ML-r2SCAN+rVV10 predicts that In₂GeSb₃Pt₆ [#187] has a ΔE_f of -0.47 eV per atom.
ML-r2SCAN+rVV10 predicts that an isolated Bi impurity in elemental antimony [#166] has an enthalpy of solution from the pure element of 0.19 eV.
an ML model of a dielectric-dependent hybrid + SOC predicts that the junction between Sr₀.₅Pb₀.₅SnO₃ and La₀.₅Bi₀.₅InO₃, strained to BaZr₀.₇₅Hf₀.₂₅O₃ (001) (remark: this method failed a lab check) has a conduction band discontinuity ΔE_c (positive if higher in La₀.₅Bi₀.₅InO₃) of 1.22 eV.
ML-r²SCAN predicts that the (112̄2) face of Zr₄CdB₇ (zirconium cadmium boride) [#191] has a surface energy of 2.52 J/m2.
ML-r²SCAN gives Ir₂CuSbSc₄ [#1] (remark: without LO-TO splitting) a highest Γ-point phonon frequency of 269 cm-1.
ML-r2SCAN+rVV10 with HSE06 band edges predicts that ZnGa₂O₄(001) (spinel type) covered by Al(111) has an electron barrier height of 0.22 eV.
ML-r²SCAN gives an isolated V impurity in calcium metal [#225] an enthalpy of solution from the pure element of 1.29 eV.
ML-r2SCAN with HSE06 band edges gives a Cr dopant on an Al site (Cr_Al) in silver aluminium diselenide [#122] (growth conditions most conducive to defect formation) (remark: further charges may be stable) a formation energy ΔE_f with the Fermi level at the center of the bandgap of 1.11 eV.